Estimated by a model fitted to DFT

compound; space group; system; method; result
4H-silicon carbide; -; Cuᵢ–Mg_Si pair; surrogate HSE06; E_bind (Mg_Si⁻² + Cuᵢ⁺¹ -> (Mg_Si–Cuᵢ)⁻¹, > 0 is attractive) 1.7 eV
polar orthorhombic hafnium oxide; Pca2₁; Naᵢ–Sc_Hf pair; estimated HSE06; E_bind (n-type limit, EF = Ec, > 0 is attractive) 0.17 eV